Learned estimates of DFT results for real and hypothetical materials (not calculations).

With ML-r2SCAN, quasi-harmonic to first order, we obtain for ordered In$_{0.5}$Ga$_{0.5}$Bi (space group P$\bar{4}$m2) a mean linear thermal expansion coefficient at room temperature from r2SCAN of 8.7 ppm/K.

With ML-r2SCAN on a learned potential's paths, we obtain for diffusion of interstitial germanium in BaRh$_4$Ge$_{12}$ (space group Im$\bar{3}$) (path: the easiest) a migration energy of 0.46 eV.

Calculations on ML MoTe$_2$ covered by a-Ge$_{0.9}$Er$_{0.1}$O$_{1.67}$N$_{0.19}$ with ML-r2SCAN with hybrid band edges (remark: a learned potential made the glass; this method failed a lab check; 4f levels left out) yield a conduction band discontinuity ΔE$_c$ (positive if higher in Ge$_{0.9}$Er$_{0.1}$O$_{1.67}$N$_{0.19}$) of 0.07 eV.

With ML-r2SCAN+rVV10, we obtain for bilayer Nb2CSe2 (remark: this method failed a lab check) a W$_{sep}$ of 0.386 J m⁻².